Q: What does ML-r2SCAN+rVV10 give for P21/m Pt6Si5(001) on P-3m1 CaMg2As2(0001) (remark: this method failed a lab check)?
A: The work per unit area to separate the interface into two free surfaces is 1.67 J m-2.

Task: estimate the ML-r2SCAN+rVV10 result for the monoclinic MgWO₄(010)/trigonal Mg₄Ta₂O₉(0001) interface (remark: this method failed a lab check).
Answer: work per unit area to separate the interface into two free surfaces 1.32 J m-2

Task: estimate the ML-r2SCAN+rVV10 result for I4/mmm TaNi2(110) on R-3m RbTmS2(0001) (remark: this method failed a lab check).
Answer: work per unit area to separate the interface into two free surfaces 0.36 J m-2

Task: estimate the ML-r2SCAN+rVV10 result for the orthorhombic TaB(010)/tetragonal CuGaS₂(101) interface (remark: this method failed a lab check).
Answer: work per unit area to separate the interface into two free surfaces 3.04 J m-2

Q: What does ML-r2SCAN+rVV10 give for the hexagonal AlB₂(10-12)/monoclinic Ba₃P₁₄(010) interface (remark: this method failed a lab check)?
A: The work per unit area to separate the interface into two free surfaces is 0.99 J m-2.

Task: estimate the ML-r2SCAN+rVV10 result for the orthorhombic KAuO₂(011)/cubic BaSnO₃(110) interface (remark: this method failed a lab check).
Answer: work per unit area to separate the interface into two free surfaces 0.91 J m-2

Q: What does ML-r2SCAN+rVV10 give for the monoclinic MgV₂O₆(001)/orthorhombic In₄Te₃(010) interface (remark: this method failed a lab check)?
A: The work per unit area to separate the interface into two free surfaces is 0.22 J m-2.

Task: estimate the ML-r2SCAN+rVV10 result for the hexagonal Ru(0001)/orthorhombic Sr₂Sn(100) interface (remark: this method failed a lab check).
Answer: work per unit area to separate the interface into two free surfaces 1.80 J m-2

Q: What does ML-r2SCAN+rVV10 give for the hexagonal Sr(0001)/cubic VIr₃(111) interface (remark: this method failed a lab check)?
A: The work per unit area to separate the interface into two free surfaces is 2.67 J m-2.

Q: What does ML-r2SCAN+rVV10 give for the cubic ScAl₃(100)/TiO₂(112) [I4₁/amd] interface (remark: this method failed a lab check)?
A: The work per unit area to separate the interface into two free surfaces is 1.68 J m-2.

Task: estimate the ML-r2SCAN+rVV10 result for the hexagonal Ti(0001)/cubic MgAg(100) interface (remark: this method failed a lab check).
Answer: work per unit area to separate the interface into two free surfaces 3.07 J m-2

Q: What does ML-r2SCAN+rVV10 give for P4/mbm Nb3Si2(100) on Fm-3m HfN(100) (remark: this method failed a lab check)?
A: The work per unit area to separate the interface into two free surfaces is 2.89 J m-2.